Approximate values from a learned model for real and hypothetical materials (not calculations):

Task: estimate the ML-r2SCAN+rVV10 with HSE06 band edges result for I41md NbP(001) on F-43m AlP(100), fit 2 (remark: this method failed a lab check).
Answer: φ_Bn 0.98 eV

Q: What does ML-r2SCAN+rVV10 with HSE06 band edges give for a cubic Mo3Ga(110) contact to orthorhombic SrGa2Te4(110), lattice match 2 (remark: this method failed a lab check)?
A: The φ_Bn is 0.10 eV.

Task: estimate the ML-r2SCAN+rVV10 with HSE06 band edges result for a fcc Al(100) contact to cubic GaP(100) (remark: this method failed a lab check).
Answer: φ_Bn 1.43 eV

Task: estimate the ML-r2SCAN+rVV10 with HSE06 band edges result for a monoclinic TaSb2(001) contact to cubic AlP(110) (remark: this method failed a lab check).
Answer: φ_Bn 0.77 eV

Q: What does ML-r2SCAN+rVV10 with HSE06 band edges give for a fcc Ag(100) contact to cubic LaN(100) (remark: this method failed a lab check)?
A: The φ_Bn is -0.29 eV.

Q: What does ML-r2SCAN+rVV10 with HSE06 band edges give for a CaCu5-type ThIr5(0001) contact to orthorhombic In4Te3(010) (remark: this method failed a lab check)?
A: The φ_Bn is 0.24 eV.

Q: What does ML-r2SCAN+rVV10 with HSE06 band edges give for an orthorhombic Cu2GeTe3(121) contact to hexagonal BN(0001) (remark: this method failed a lab check)?
A: The φ_Bn is 3.36 eV.

Q: What does ML-r2SCAN+rVV10 with HSE06 band edges give for an orthorhombic LaRh(001) contact to tetragonal CdSnP2(100) (remark: this method failed a lab check)?
A: The φ_Bn is 0.31 eV.

Task: estimate the ML-r2SCAN+rVV10 with HSE06 band edges result for a rhombohedral As(0001) contact to orthorhombic Zn2SnO4(101) [spinel (111)] (remark: this method failed a lab check).
Answer: φ_Bn 0.92 eV

Task: estimate the ML-r2SCAN+rVV10 with HSE06 band edges result for a cubic ScSe(100) contact to tetragonal SnO(001) (remark: this method failed a lab check).
Answer: φ_Bn -0.35 eV

Task: estimate the ML-r2SCAN+rVV10 with HSE06 band edges result for Im-3m Na(110) on Cmc21 Bi2GeO5(100) (remark: this method failed a lab check).
Answer: φ_Bn 0.43 eV

Task: estimate the ML-r2SCAN+rVV10 with HSE06 band edges result for a tetragonal MoSi2(001) contact to trigonal BaMg2Sb2(0001) (remark: this method failed a lab check).
Answer: φ_Bn 0.44 eV

Q: What does ML-r2SCAN+rVV10 with HSE06 band edges give for an orthorhombic Pd3S(110) contact to tetragonal AgInS2(101) (remark: this method failed a lab check)?
A: The φ_Bn is 0.45 eV.

Q: What does ML-r2SCAN+rVV10 with HSE06 band edges give for a δ-NbN(100) contact to rhombohedral B(01-12) (remark: this method failed a lab check)?
A: The φ_Bn is 1.54 eV.

Q: What does ML-r2SCAN+rVV10 with HSE06 band edges give for a tetragonal BaNb4O6(100) contact to tetragonal CdGeAs2(110), lattice match 2 (remark: this method failed a lab check)?
A: The φ_Bn is 0.07 eV.

Task: estimate the ML-r2SCAN+rVV10 with HSE06 band edges result for Imm2 Cu2GeTe3(121) on I41/amd TiO2(101) (remark: this method failed a lab check).
Answer: φ_Bn 0.20 eV